Machine-learning estimates, not calculations

{"formula": "sapphire (Al2O3)", "case": "Li(i)–Li(Al) center", "xc": "estimated DFT-HSE06", "remark": "shallow levels aren't counted", "(1+/0) thermodynamic transition level below the conduction band edge [eV]": 7.25}
{"formula": "β-Si3N4", "case": "Li(i)–K(Si) center", "xc": "ML-predicted DFT-HSE06", "remark": "shallow levels aren't counted", "(1-/2-) thermodynamic transition level below the conduction band edge [eV]": 3.63}
{"formula": "beta-Ga2O3", "sg": "C2/m", "case": "Mn(i)–Ca(Ga) center", "xc": "ML-predicted DFT-HSE06", "remark": "shallow levels aren't counted", "(0/1-) thermodynamic transition level below the conduction band edge [eV]": 0.2}
{"formula": "diamond cubic Si", "sg": "Fd-3m", "case": "C(i)–Pd(Si) center", "xc": "ML-predicted DFT-HSE06", "remark": "shallow levels aren't counted", "(0/1-) thermodynamic transition level below the conduction band edge [eV]": 0.39}
{"formula": "4H-SiC", "case": "Cl(C)–Ba(Si) center", "xc": "surrogate DFT-HSE06", "remark": "shallow levels aren't counted", "(1+/0) thermodynamic transition level below the conduction band edge [eV]": 0.57}
{"formula": "monoclinic ZrO2", "sg": "P21/c", "case": "O(i)–Cr(i) center", "xc": "estimated DFT-HSE06", "remark": "shallow levels aren't counted", "(2-/3-) thermodynamic transition level below the conduction band edge [eV]": 0.07}
{"formula": "h-BN", "sg": "P63/mmc", "case": "Ba on B's site next to interstitial Cu", "xc": "surrogate DFT-HSE06", "remark": "shallow levels aren't counted", "(0/1-) thermodynamic transition level below the conduction band edge [eV]": 0.2}